Estimates from a network trained on simulations for possibly hypothetical materials (not calculations):

We ran ML-GW (G0W0@r2SCAN) on monoclinic Rb4Ag2VPS8 in C2 and found that its estimated band gap is 3.0 eV.
When amorphous Si4As35Se41S20 is calculated with an ML model of a learned potential, the mass per unit volume is 3.7 g/cc.